Estimates only: a machine-learned model predicted what each named method would give, and no value below is a calculation or measurement. Some random noise has been added.

For a system consisting of Re(0001)/molybdenum disilicide-type MoSi2(001) with S at an areal density of 12.6 nm^-2 between film and substrate (remark: this method has passed no lab check, and failed one on pairs that react), the estimated r2SCAN+rVV10 relaxed separation work is 1.2 J/m2.
The short answer is that the estimated r2SCAN relaxed work of adhesion for pseudobrookite-type Ta3N5(110) covered first with 7.1 O atoms per square nanometre and then with Ag(111) (remark: not checked against measurements) is 0.9 J/m².
For a system consisting of Ag(111) on Zr-ended aluminium diboride-type ZrB2(0001) with 3.3 N atoms per square nanometre trapped beneath the film (remark: this method has passed no lab check, and failed one on pairs that react), the estimated r2SCAN+rVV10 work of separation after relaxation is 2.3 J/m².
If you need the relaxed separation work for Ag(111)/rutile-type IrO2(100) with 11.3 atoms of Si per square nanometre between film and substrate (remark: not checked against measurements), estimated r2SCAN gives about 1.16 J/m2.
The predicted relaxed adhesion energy (work per area to split the interface, minimized over which surface keeps the impurity) for Pt(111) in contact with β-YF3-type YF3(010) across an interface containing 2.7e14 atoms/cm² of H (remark: this method failed a lab check: a work of adhesion's change between two substrates), using estimated r2SCAN+rVV10, is about 0.4 J/m2.
The impurity-modified work of separation that estimated r2SCAN assigns to the In(101)/Al-ended LiAlO2(101) (γ-LiAlO2 structure) interface after the addition of Cl at 1.11 monolayer coverage (remark: not checked against measurements) is 1.2 J/m².
